Estimates, from a fitted model

Columns: ML-estimated band-gap energy [eV]; ML-estimated formation energy [eV/atom]
AlP0.06As0.94O4 | 6.34, -2.35
Sr3Mg3PbF14 | 7.10, -3.74
EuZnTe2 | 1.52, -1.23
ZrS0.1O1.9 | 4.76, -3.73
SrOF | 4.79, -3.25
Ba2CO4 | 5.52, -2.74
TlYGeS4 | 2.57, -1.17
ZnSbTe3 (P212121) | 0.72, -0.25
RbErCdSe3 | 2.50, -1.53
Nb3Fe2Sb3S14 | 0.93, -0.69
As2CO6 (P-31m) | 4.94, -1.37
Fe0.97Ru0.03Se2 | 0.91, -0.38
Ba0.97Sr0.03CuSO | 1.50, -1.71
NaScSe0.08S1.92 | 3.01, -1.98
Cs2TiPd3S6 (Fmmm) | 1.23, -0.99
NaCu3Sn2S6 | 1.37, -0.57
GdMn0.9Sr0.1O3 | 1.33, -3.03
NaH3.95K0.05IO2 | 4.72, -1.13
BaGa2Te4 | 1.41, -0.92
BaYb2Si2.7Ge0.3O10 | 4.12, -3.40
Nd(CuSe)3 | 1.09, -0.91
Na0.7Ag0.3NiF3 | 4.44, -2.33
Zn1.2Ca0.8NBr | 3.31, -1.15
MgAg2SnS4 | 2.17, -0.65
Ni1.74Mg0.26GeO4 | 3.86, -1.75
K2HfTeO6 (R3) | 3.73, -2.37
K3Nb2HS11 | 2.17, -0.90
Y1.97Sm0.03O2Se | 3.64, -3.57
Mn0.97Ni0.03Te | 1.50, -0.54
Be2NCl | 5.40, -1.44
MnS1.786Se0.094 | 1.82, -0.74
Rb2GeB2S6 | 3.06, -0.88